Neural-network predictions:

## Mg2MoGa (Fm-3m, cubic)
ML-r2SCAN results
reflectivity at 450 nm: 46.4 %